Surrogate-model predictions

Calculations on a ScPd3(100) [Pm-3m]/SiGe(110) [F-43m] stack with estimated r2SCAN+rVV10 (remark: this method failed a lab check: work of separation) yield a work of interfacial separation of 3.38 J/m2. Calculations on a TaSb2(10-1) [C2/m]/Ru7B3(10-10) [P63mc] stack with estimated r2SCAN+rVV10 yield a work of interfacial separation of 2.75 J/m2. With estimated r2SCAN+rVV10, we obtain for a Lu2Ti2O7(110) [Fd-3m]/Cs2PtCl6(110) [Fm-3m] stack a work of interfacial separation of 0.37 J/m2. With estimated r2SCAN+rVV10, we obtain for a PtSi(101) [Pnma]/MgPd(110) [Pm-3m] stack a work of interfacial separation of 2.58 J/m2. Calculations on a W(110) [Pm-3n]/Ni2Si(100) [Pnma] stack with estimated r2SCAN+rVV10 yield a work of interfacial separation of 4.96 J/m2. Calculations on a V(110) [Im-3m]/KYS2(10-14) [R-3m] stack with estimated r2SCAN+rVV10 (remark: this method failed a lab check: work of separation) yield a work of interfacial separation of 1.7 J/m2. Calculations on a Hf5Te4(100) [I4/m]/Nb5Ge3(101) [I4/mcm] stack with estimated r2SCAN+rVV10 yield a work of interfacial separation of 1.72 J/m2. With estimated r2SCAN+rVV10, we obtain for a NbSi2(10-10) [P6222]/Ta3AlC2(0001) [P63/mmc] stack a work of interfacial separation of 4.22 J/m2. With estimated r2SCAN+rVV10, we obtain for a BaHI(001) [P4/nmm]/Rb2PtS2(011) [Immm] stack a work of interfacial separation of 0.19 J/m2. With estimated r2SCAN+rVV10, we obtain for I4/mcm Co2B(101) on Cmcm NiB(110) a work of interfacial separation of 4.32 J/m2. With estimated r2SCAN+rVV10, we obtain for the Co(0001)/RhSi(110) interface (remark: this method has passed no lab check, and failed one on pairs that react) a work of separation (WoS) of 3.38 J/m2. With estimated r2SCAN+rVV10, we obtain for P63mc ZnO(10-10) on Pnna BiNbO4(110) a work of interfacial separation of 1.17 J/m2.